Calculated results with some random noise added

approximate DFT (r2SCAN) predicts that vacancy-mediated boron diffusion on the silicon sublattice in 4H-carborundum (-2 charge state, unpaired electrons: 3) has a migration barrier in the (0 0 1) plane of 3.43 eV.

approximate hybrid DFT (HSE06) predicts that a sulfur substitutional paired with a germanium substitutional in diamond cubic elemental silicon (No. 227) has an E_bind (energy released on pairing) for Ge_Si⁰ + S_Si⁰ → (Ge_Si-S_Si)⁰ of -0.05 eV.

approximate hybrid DFT (HSE06) predicts that Sc on Ga's site next to interstitial H in wurtzite GaN (P63mc) has an E_bind (energy released on pairing) for Sc_Ga⁰ + H_i⁺¹ → (Sc_Ga-H_i)⁺¹ of 0.39 eV.

approximate DFT (r2SCAN) gives N migration by the vacancy mechanism in La2O3 (P-3m1) (hexagonal, on O's site, paired with a vacancy of O, charge +1) a migration barrier in the (0 0 1) plane of 0.86 eV.

approximate DFT (r2SCAN) predicts that vacancy-mediated iron diffusion on the indium sublattice in bixbyite indium sesquioxide (-3 charge state, unpaired electrons: 5) has a migration barrier in all three dimensions of 1.97 eV.

approximate hybrid DFT (HSE06) gives a hydrogen interstitial defect paired with a hydrogen interstitial defect in cubic scandium(III) oxide (No. 206) an E_bind (energy released on pairing) for H_i⁺¹ + H_i⁺¹ → (H_i-H_i)⁺² of -0.23 eV.

approximate hybrid DFT (HSE06) predicts that a hafnium dopant on an aluminum site paired with a hafnium dopant on an aluminum site in theta-aluminium oxide has a (+2/+1) charge transition level above the VBM of 5.11 eV.

approximate DFT (r2SCAN) predicts that F migration by the interstitial mechanism in SiGe (F-43m) (ordered zinc-blende, charge -1) has a migration barrier in all three dimensions of 0.96 eV.

approximate hybrid DFT (HSE06) predicts that a lanthanum dopant on a hafnium site paired with a barium dopant on a hafnium site in monoclinic hafnium dioxide (No. 14) has an E_bind (energy released on pairing) for E_F at midgap of -0.16 eV.

approximate hybrid DFT (HSE06) predicts that a phosphorus dopant on a tellurium site paired with a chlorine dopant on a tellurium site in zinc telluride (ZnTe) (No. 216) has an E_bind (energy released on pairing) for Cl_Te⁺¹ + P_Te⁻¹ → (Cl_Te-P_Te)⁰ of 0.23 eV.

approximate DFT (r2SCAN) gives diffusion of interstitial helium in fluorite-type calcium difluoride (neutral) a migration barrier in all three dimensions of 1.61 eV.

approximate hybrid DFT (HSE06) gives Cd on In's site next to a vacancy of In in zinc-blende InP (F-43m) (remark: Cd_In–v_In(0) can rearrange into a lower defect; the host may rearrange around Cd_In–v_In(0); Cd_In–v_In can rearrange into a lower defect; v_In(0) can rearrange into a lower defect; the host may rearrange around v_In(0); v_In can rearrange into a lower defect) an E_bind (energy released on pairing) for neutral pair from neutral constituents of 1.85 eV.

approximate DFT (r2SCAN) predicts that diffusion of interstitial gallium in α-quartz silicon dioxide (+1 charge state) has a barrier to migration in the [0 0 1] direction of 0.41 eV.

approximate DFT (r2SCAN) gives diffusion of interstitial fluorine in fcc nickel a migration barrier in all three dimensions of 0.58 eV.